Machine-learning estimates, not calculations

{"formula": "PtSb(101̄0) deposited on W₂B(001)", "xc": "surrogate r2SCAN+rVV10", "work of separation [J/m²]": 3.37}
{"formula": "Im-3m W(110) on Pnma SrNbO3(101)", "xc": "surrogate r2SCAN+rVV10", "work of separation [J/m²]": 2.75}
{"formula": "Fe(110) deposited on TiAlN₂(001) [rock salt (100)]", "xc": "surrogate r2SCAN+rVV10", "work of separation [J/m²]": 2.99}
{"formula": "LaNi₂(111) deposited on Ta₂AlC(0001)", "xc": "surrogate r2SCAN+rVV10", "work of separation [J/m²]": 3.22}